{"formula": "aluminum nitride (10-10)/scandium phosphide interface", "xc": "ML-r²SCAN with HSE06 band edges", "remark": "this method failed a lab check", "electron injection barrier [eV]": 2.55}
{"formula": "zinc oxide (0001)/iridium monosilicide interface", "xc": "ML-r²SCAN with HSE06 band edges", "remark": "this method failed a lab check", "electron injection barrier [eV]": -0.50}
{"formula": "NbGa3 on AlSb(001)", "xc": "ML-r²SCAN with HSE06 band edges", "remark": "this method failed a lab check", "electron injection barrier [eV]": 0.97}
{"formula": "ScRu on AlGaAs2(110)", "xc": "ML-r²SCAN with HSE06 band edges", "remark": "this method failed a lab check", "electron injection barrier [eV]": 0.74}
{"formula": "InAlP₂ (110)/WIr interface", "xc": "ML-r²SCAN with HSE06 band edges", "remark": "this method failed a lab check", "electron injection barrier [eV]": 0.99}
{"formula": "AlGaN₂ (0001)/Au₂Ga interface", "xc": "ML-r²SCAN with HSE06 band edges", "remark": "this method failed a lab check", "electron injection barrier [eV]": 1.75}
{"formula": "diamond (111)/Au₃Zn interface", "xc": "ML-r²SCAN with HSE06 band edges", "remark": "this method failed a lab check", "electron injection barrier [eV]": 4.16}
{"formula": "silicon (100)/tungsten digermanide interface", "xc": "ML-r²SCAN with HSE06 band edges", "remark": "this method failed a lab check", "electron injection barrier [eV]": 0.52}
{"formula": "zinc oxide (0001)/V₃Ir interface", "xc": "ML-r²SCAN with HSE06 band edges", "remark": "this method failed a lab check", "electron injection barrier [eV]": -0.71}
{"formula": "VSn2 on ZnO(0001)", "xc": "ML-r²SCAN with HSE06 band edges", "remark": "this method failed a lab check", "electron injection barrier [eV]": -0.57}
{"formula": "c-BN (110)/Sc₅Si₃ interface", "xc": "ML-r²SCAN with HSE06 band edges", "remark": "this method failed a lab check", "electron injection barrier [eV]": 2.92}
{"formula": "H-terminated diamond (111)/ScPd₂Ga interface", "xc": "ML-r²SCAN with HSE06 band edges", "remark": "this method failed a lab check", "electron injection barrier [eV]": 4.60}
{"formula": "H-terminated diamond (110)/barium monosilicide interface", "xc": "ML-r²SCAN with HSE06 band edges", "remark": "this method failed a lab check", "electron injection barrier [eV]": 3.38}
{"formula": "Zr3Cu4Si2 on SiGe(001)", "xc": "ML-r²SCAN with HSE06 band edges", "remark": "this method failed a lab check", "electron injection barrier [eV]": 0.47}
{"formula": "zinc oxide (000-1)/lutetium interface", "xc": "ML-r²SCAN with HSE06 band edges", "remark": "this method failed a lab check", "electron injection barrier [eV]": -0.08}
{"formula": "Au2Bi on c-BN(001)", "xc": "ML-r²SCAN with HSE06 band edges", "remark": "this method failed a lab check", "electron injection barrier [eV]": 3.22}
{"formula": "YPb2 on Si(110)", "xc": "ML-r²SCAN with HSE06 band edges", "remark": "this method failed a lab check", "electron injection barrier [eV]": 0.48}
{"formula": "β-Ga₂O₃ (001)/YIr₂ interface", "xc": "ML-r²SCAN with HSE06 band edges", "remark": "this method failed a lab check", "electron injection barrier [eV]": 0.19}
{"formula": "3C-SiC (100)/titanium digermanide interface", "xc": "ML-r²SCAN with HSE06 band edges", "remark": "this method failed a lab check", "electron injection barrier [eV]": 0.33}
{"formula": "aluminum nitride (0001)/AuZn interface", "xc": "ML-r²SCAN with HSE06 band edges", "remark": "this method failed a lab check", "electron injection barrier [eV]": 2.38}
{"formula": "InGaP₂ (110)/scandium trialuminide interface", "xc": "ML-r²SCAN with HSE06 band edges", "remark": "this method failed a lab check", "electron injection barrier [eV]": 0.68}
{"formula": "gallium arsenide (100)/cobalt monoantimonide interface", "xc": "ML-r²SCAN with HSE06 band edges", "remark": "this method failed a lab check", "electron injection barrier [eV]": 0.74}
{"formula": "gallium nitride (000-1)/Yb₃Si₅ interface", "xc": "ML-r²SCAN with HSE06 band edges", "remark": "this method failed a lab check", "electron injection barrier [eV]": 0.59}
{"formula": "3C-SiC (100)/ScAg interface", "xc": "ML-r²SCAN with HSE06 band edges", "remark": "this method failed a lab check", "electron injection barrier [eV]": 0.24}
{"formula": "Cd₂SeTe (110)/triiron silicide interface", "xc": "ML-r²SCAN with HSE06 band edges", "remark": "this method failed a lab check", "electron injection barrier [eV]": -0.20}
{"formula": "silicon (100)/VPt interface, with C segregated at the interface", "xc": "ML-r²SCAN with HSE06 band edges", "remark": "this method failed a lab check", "electron injection barrier [eV]": 0.66}
{"formula": "NbAl3 on Si(110), with segregated P", "xc": "ML-r²SCAN with HSE06 band edges", "remark": "this method failed a lab check", "electron injection barrier [eV]": 0.33}
{"formula": "aluminum nitride (0001)/ruthenium dioxide interface", "xc": "ML-r²SCAN with HSE06 band edges", "remark": "this method failed a lab check", "electron injection barrier [eV]": 3.88}
{"formula": "4H-SiC (000-1)/NbCrN interface", "xc": "ML-r²SCAN with HSE06 band edges", "remark": "this method failed a lab check", "electron injection barrier [eV]": 1.49}
{"formula": "c-BN (001)/ZrPd₃ interface", "xc": "ML-r²SCAN with HSE06 band edges", "remark": "this method failed a lab check", "electron injection barrier [eV]": 3.41}
{"formula": "Hf5Ge3 on 3C-SiC(110)", "xc": "ML-r²SCAN with HSE06 band edges", "remark": "this method failed a lab check", "electron injection barrier [eV]": 0.48}
{"formula": "CrP2 on BAs(001)", "xc": "ML-r²SCAN with HSE06 band edges", "remark": "this method failed a lab check", "electron injection barrier [eV]": 1.20}